Estimates, from a fitted model

ML-estimated bandgap [electron-volts]:
Ba0.4Ca0.3Sr0.3MoO4: 4.21
CuCsTe: 1.81
BiHfTe3: 0.10
Ho2Mo(PbO2)6: 2.76
MnSb2MoO7: 2.29
Tb0.95Dy0.05P4HO12 (P21/c): 7.69
Zn0.04Cu0.96AuF5: 2.53
Cd0.2Ga0.8P0.7Te0.3: 1.72
KTmZnS3 (Cmcm): 3.35
CoGaY2O6: 2.43
Ca2K3O4: 4.02
K2Tl2GeTe4: 1.03
TlZrP12SeS15: 2.20
CuN2Zr2S2 (P-1): 1.10
Er0.02Yb1.98O3: 5.01
MgNaRbO2: 4.42
Zn0.9Co0.1I2: 3.46
Fe2Cu2Ca3Te2O5: 0.83
Ti0.85V0.15Fe2O5: 2.04
V3Na3Tl2O12: 2.66
Pr0.1Y1.9HfSe5 (Pnma): 1.02
MnZr0.89Cr0.11O3: 3.06
Zn2Lu2Se5: 2.19
YbCeS2.8Se0.2: 1.55